Surrogate-model predictions

At the ML-hybrid DFT (HSE06) level, a chlorine interstitial defect adjacent to a vanadium interstitial defect in N2OSi2 in No. 36 shows a binding energy (positive if they attract) (Cl_i(-1) + vanadium_i(-1) → Cl_i–vanadium_i(-2)) of 0.84 eV.

At the estimated hybrid DFT (HSE06) level, the potassium–sulfur complex (K_C–S_C) in C in No. 227 (remark: shallow levels aren't counted) shows a transition level above valence band (+1/0) of 2.06 eV.

At the estimated hybrid DFT (HSE06) level, Cu on Si's site next to F on O's site in alpha-quartz SiO2 in P3221 (remark: shallow levels aren't counted) shows a transition level above valence band (-1/-2) of 4.2 eV.

According to ML-DFT (r2SCAN), V_Ga-mediated Sb_Ga diffusion in zinc-blende GaP (q=-1) has a migration barrier of 2.39 eV.

According to surrogate hybrid DFT (HSE06), the copper–hydrogen complex (Cu_Si–H_i) in c-Si (remark: shallow levels aren't counted) has a transition level above valence band (-1/-2) of 1.08 eV.

At the ML-estimated hybrid DFT (HSE06) level, the hafnium–silicon complex (Hf_B–Si_B) in BN in No. 216 shows a binding energy (positive if they attract) (Hf_B(-1) + Si_B(0) → Hf_B–Si_B(-1)) of 1.64 eV.

At the ML-hybrid DFT (HSE06) level, Ga on Zn's site next to interstitial Cl in zinc-blende ZnS in F-43m shows a binding energy (positive if they attract) (between neutral defects) of 2.84 eV.

At the estimated hybrid DFT (HSE06) level, a vacancy of Al next to interstitial Li in theta-Al2O3 in C2/m shows a binding energy (positive if they attract) (Fermi level at the conduction band's bottom) of 2.97 eV.

According to ML-predicted hybrid DFT (HSE06), Li on Ge's site next to N on O's site in alpha-quartz GeO2 in P3121 (remark: shallow levels aren't counted) has a transition level above valence band (+1/0) of 2.11 eV.

According to ML-hybrid DFT (HSE06), the oxygen–silicon complex (O_Hf–Si_Hf) in monoclinic HfO2 in No. 14 has a binding energy (positive if they attract) (O_Hf(+2) + Si_Hf(0) → O_Hf–Si_Hf(+2)) of 1.34 eV.

According to ML-estimated DFT (r2SCAN), V_La-mediated K_La diffusion in hexagonal La2O3 (q=-5) has a migration barrier of 1.81 eV.

At the ML-hybrid DFT (HSE06) level, Si on Sn's site next to Y on Sn's site in alpha-SnO in P4/nmm shows a binding energy (positive if they attract) (Si_Sn(0) + Y_Sn(+1) → Si_Sn–Y_Sn(+1)) of 0.18 eV.